FeCrO4 in Pbcn
functional: ML-r²SCAN+U shifted to the HSE06 gap
maximum theoretical PV efficiency for a 0.5-micrometer-thick absorber (direct absorption only): 25.8 %

PrMg5GaSb4O18 in Pnma
functional: ML-r²SCAN shifted to the HSE06 gap
maximum theoretical PV efficiency for a 0.5-micrometer-thick absorber (direct absorption only): 0.0 %

triclinic AuCl7 in P-1, triclinic
functional: ML-r²SCAN+rVV10 shifted to the HSE06 gap
maximum theoretical PV efficiency for a 0.5-micrometer-thick absorber (direct absorption only): 9.9 %

orthorhombic F6GaTiTl in Pmm2, orthorhombic
functional: ML-r²SCAN+U shifted to the HSE06 gap
maximum theoretical PV efficiency for a 0.5-micrometer-thick absorber (direct absorption only): 0.4 %

rhombohedral Ba2GeO12Pb2Ti3 in R3m, rhombohedral
functional: ML-r²SCAN shifted to the HSE06 gap
maximum theoretical PV efficiency for a 0.5-micrometer-thick absorber (direct absorption only): 0.2 %

tetragonal Mg24Ni3O32SrZn4 in I4/mmm, tetragonal
functional: ML-r²SCAN+U shifted to the HSE06 gap
maximum theoretical PV efficiency for a 0.5-micrometer-thick absorber (direct absorption only): 0.0 %

triclinic PtS6SbV in P-1, triclinic
functional: ML-r²SCAN+rVV10 shifted to the HSE06 gap
maximum theoretical PV efficiency for a 0.5-micrometer-thick absorber (direct absorption only): 28.3 %

rhombohedral Pu3ScSe8Tl4 in R-3m, rhombohedral
functional: ML-r²SCAN+rVV10 shifted to the HSE06 gap
maximum theoretical PV efficiency for a 0.5-micrometer-thick absorber (direct absorption only): 19.6 %

monoclinic H5Mn in C2/c, monoclinic
functional: ML-r²SCAN+rVV10 shifted to the HSE06 gap
maximum theoretical PV efficiency for a 0.5-micrometer-thick absorber (direct absorption only): 8.5 %

monoclinic Ga4NiO9Se in C2/m, monoclinic
functional: ML-r²SCAN+rVV10 shifted to the HSE06 gap
maximum theoretical PV efficiency for a 0.5-micrometer-thick absorber (direct absorption only): 0.2 %

hexagonal GeS2 in P6_3/mmc, hexagonal
functional: ML-r²SCAN+rVV10 shifted to the HSE06 gap
maximum theoretical PV efficiency for a 0.5-micrometer-thick absorber (direct absorption only): 13.4 %

Mg3AlV3O12 in Cmce
functional: ML-r²SCAN shifted to the HSE06 gap
maximum theoretical PV efficiency for a 0.5-micrometer-thick absorber (direct absorption only): 0.0 %

rhombohedral BiF6NaZn in R3, rhombohedral
functional: ML-r²SCAN shifted to the HSE06 gap + spin-orbit coupling
maximum theoretical PV efficiency for a 0.5-micrometer-thick absorber (direct absorption only): 0.0 %

monoclinic C5H5Br3GaSb in P2_1/c, monoclinic
functional: ML-r²SCAN+rVV10 shifted to the HSE06 gap
maximum theoretical PV efficiency for a 0.5-micrometer-thick absorber (direct absorption only): 0.5 %

triclinic AsO2SbZr in P1, triclinic
functional: ML-r²SCAN+rVV10 shifted to the HSE06 gap
maximum theoretical PV efficiency for a 0.5-micrometer-thick absorber (direct absorption only): 12.9 %

monoclinic Cs2HfLa2S6 in C2/m, monoclinic
functional: ML-r²SCAN+rVV10 shifted to the HSE06 gap
maximum theoretical PV efficiency for a 0.5-micrometer-thick absorber (direct absorption only): 1.1 %